Estimates from a network trained on simulations.

FeTa2O5 [Cmcm, #63] by ML-r²SCAN+U → effective mass of electrons 2.2 m0